Predictions of a model fitted to DFT (not calculations).

ML-r2SCAN gives a (10-11)-oriented Zr₃O surface (R-3, No. 148) a work function of 3.1 eV.